Approximate values: calculated results with some random noise added.

Checked the approximate hybrid DFT (HSE06) dopant energy difference (Si<sub>0.5</sub>Ge<sub>0.5</sub> interior minus Si interior) for boron substituted for germanium or silicon at the interface of Si<sub>0.5</sub>Ge<sub>0.5</sub> grown on Si(110) (1.19×10¹⁴/cm²) (remark: the alloy is an ordered stand-in) and got about -0.39 eV.
Based on approximate DFT (r2SCAN), the [0 1 0] migration barrier for Y migration by the vacancy mechanism in Al2O3 (C2/m, θ-phase, on Al's site, paired with a vacancy of Al, charge -3) is estimated at 3.4 eV.
What does approximate PBE0 give for the E(1+/0) - E<sub>VBM</sub> of a Cl substitutional on O adjacent to a Nb substitutional on Zr in monoclinic ZrO<sub>2</sub> (P2<sub>1</sub>/c, monoclinic)? 4.1 eV.
This section concerns a Σ5(310) molybdenum grain boundary with sulfur occupying interstitial position 1, whose per-defect segregation energy in approximate LDA (Quantum ESPRESSO, on a learned potential's structure, mesh ang: 32) is about -2.37 eV.
For the As_Si defect at film site 3 of Si/a-Ti<sub>0.50</sub>Si<sub>0.50</sub> interface sample 7 (coordination environment: 7 Ti, 1 Si), the approximate HSE06+SOC change in electron barrier height (ΔΦ<sub>B</sub>,n) is 0.13 eV.
Applied to interstitial Br (Br<sub>i</sub>) diffusion in zinc-blende GaAs (+1 charge state), approximate hybrid DFT (HSE06) gives the energy barrier for three-dimensional migration as 1.40 eV.
The approximate hybrid DFT (HSE06) functional places the pair binding energy (positive if bound) for neutral defects for a Si substitutional on La adjacent to a Zr substitutional on La in A-La<sub>2</sub>O<sub>3</sub> (remark: the host may rearrange around Si_La–Zr_La(0); a level of Zr_La(0) may be missing) at about 1.0 eV.
Our approximate r2SCAN+rVV10 with HSE06 band edges estimate of the valence band discontinuity ΔE<sub>v</sub> (positive if higher in the film) for a CaO<sub>2</sub> (001) [I4/mmm]/Sr<sub>3</sub>GeO (010) [Pnma] junction is -3.3 eV.
